Rough figures, taken from calculations and perturbed at random.

The pairing energy (neutral pair from neutral constituents, positive if bound) obtained with approximate DFT-HSE06 for the Ti_Al–Be_Al center in w-AlN is about 3.16 eV.
System: P-4m2 Ga2AsP(100) [zincblende (110)]/C2/m Al2O3(100); functional: approximate r2SCAN+rVV10 with HSE06 band edges; conduction band step from the substrate to the film: -1.84 eV.
In this work, the electron Schottky barrier shift ΔφBn for As for Si in plane 3 (site 1, with 4 Si as neighbours) at a contact of amorphous Ti0.50Si0.50 on Si, sample 14 at the approximate HSE06 with spin–orbit coupling level is about -0.2 eV.
Modelling interfacial As-site Bi in the AlAs/GaAs(001) heterostructure (1.56×10¹⁴/cm²) with approximate DFT-r2SCAN, one finds that the change in band lineup (AlAs minus GaAs) is 0.0 eV.
Note on the V_O–V_O center in m-HfO2: transition level ε(−2/−3) measured down from the CBM with approximate DFT-HSE06 is about 0.11 eV.
In this work, the ΦBn for the Be5Au/AlGaSb2(110) contact (remark: this method failed its lab check) at the approximate r2SCAN with HSE06 band edges level is -0.1 eV.
